Properties predicted by machine learning for possibly hypothetical materials (not simulated directly).

| formula | symmetry | method | m_e* [m₀] |
|---|---|---|---|
| CaLaLiO6Te | Pc, #7 | ML-r2SCAN | 0.95 |